Rough figures, taken from calculations and perturbed at random

Q: What does approximate HSE06 give for Ca on Al's site next to N on O's site in α-Al2O3 in R-3c?
A: The Eb for Ca_Al¹⁻ + N_O⁰ -> (Ca_Al–N_O)¹⁻ (positive = bound) is 0.29 eV.

Q: What does approximate HSE06 give for V_O-H_i in o-HfO2 in Pca2_1?
A: The Eb for V_O⁰ + H_i¹⁻ -> (V_O–H_i)¹⁻ (positive = bound) is 1.23 eV.

Q: What does approximate HSE06 give for Te_Si-V_Si in Si (remark: the host may rearrange around v_Si(-2))?
A: The Eb for Te_Si¹⁺ + V_Si²⁻ -> (Te_Si–V_Si)¹⁻ (positive = bound) is 2.99 eV.

Q: What does approximate HSE06 give for S_N-Si_Ga in GaN?
A: The Eb for S_N¹⁺ + Si_Ga¹⁺ -> (S_N–Si_Ga)²⁺ (positive = bound) is -0.59 eV.

Q: What does approximate HSE06 give for Al_Si-Be_Si in 4H-SiC?
A: The Eb for neutral defects (positive = bound) is 0.14 eV.

Q: What does approximate HSE06 give for Zr on Sc's site next to a vacancy of O in cubic Sc2O3 in Ia-3?
A: The Eb for Zr_Sc¹⁻ + V_O¹⁻ -> (Zr_Sc–V_O)²⁻ (positive = bound) is 0.49 eV.

Q: What does approximate HSE06 give for Si_As-Li_i in GaAs?
A: The Eb for Si_As¹⁻ + Li_i¹⁺ -> (Si_As–Li_i)⁰ (positive = bound) is 0.75 eV.

Task: estimate the approximate HSE06 result for C_S-Ta_W in 2H-WS2.
Answer: Eb for Fermi energy at the conduction band edge (positive = bound) -1.13 eV

Task: estimate the approximate HSE06 result for F on O's site next to N on O's site in alpha-quartz SiO2 in P3221 (remark: F_O–N_O(0) has rearranged away from the named sites).
Answer: Eb for Fermi energy at mid-gap (positive = bound) 3.36 eV

Task: estimate the approximate HSE06 result for Al on In's site next to N on O's site in bixbyite In2O3 in Ia-3 (remark: the host may rearrange around Al_In–N_O(+3)).
Answer: Eb for Al_In⁰ + N_O³⁺ -> (Al_In–N_O)³⁺ (positive = bound) 0.76 eV

Q: What does approximate HSE06 give for Al on Zr's site next to Y on Hf's site in HfZrO4 in Pc (an ordered alloy) (remark: the host may rearrange around Al_Zr–Y_Hf(+1); the host may rearrange around Al_Zr(+1); the host may rearrange around Y_Hf(+1))?
A: The Eb for Fermi level at the host's own trapped hole's level (positive = bound) is 0.76 eV.

Task: estimate the approximate HSE06 result for Cl_S-Nb_Mo in 2H-MoS2 in P6_3/mmc.
Answer: Eb for neutral defects (positive = bound) 1.05 eV

Task: estimate the approximate HSE06 result for C_N-Si_N in beta-Si3N4.
Answer: Eb for C_N¹⁻ + Si_N¹⁺ -> (C_N–Si_N)⁰ (positive = bound) 1.85 eV

Task: estimate the approximate HSE06 result for Al_Ge-Sn_Ge in Ge.
Answer: Eb for neutral defects (positive = bound) -0.62 eV

Task: estimate the approximate HSE06 result for Sc_Al-Ti_Al in AlN.
Answer: Eb for Sc_Al⁰ + Ti_Al¹⁻ -> (Sc_Al–Ti_Al)¹⁻ (positive = bound) 0.31 eV

Q: What does approximate HSE06 give for Al_Ga-Hf_Ga in monoclinic Ga2O3?
A: The Eb for Fermi energy at the conduction band edge (positive = bound) is -0.18 eV.

Q: What does approximate HSE06 give for Li_Mg-N_O in MgO?
A: The Eb for Li_Mg¹⁻ + N_O¹⁻ -> (Li_Mg–N_O)²⁻ (positive = bound) is -1.09 eV.

Q: What does approximate HSE06 give for C on N's site next to Si on B's site in h-BN in P63/mmc (remark: C_N–Si_B(-2) may not be converged)?
A: The Eb for Fermi energy at the conduction band edge (positive = bound) is -0.02 eV.

Task: estimate the approximate HSE06 result for V_P-H_i in GaP (remark: v_P–H_i can rearrange into a lower defect; v_P can rearrange into a lower defect).
Answer: Eb for V_P¹⁻ + H_i¹⁺ -> (V_P–H_i)⁰ (positive = bound) 1.83 eV

Q: What does approximate HSE06 give for Y_La-Y_La in hexagonal La2O3 (remark: a level of Y_La(-1) may be missing)?
A: The Eb for Y_La¹⁻ + Y_La⁰ -> (Y_La–Y_La)¹⁻ (positive = bound) is 0.12 eV.

Task: estimate the approximate HSE06 result for S_C-V_C in cubic C in Fd-3m.
Answer: Eb for Fermi energy at the valence band edge (positive = bound) 3.47 eV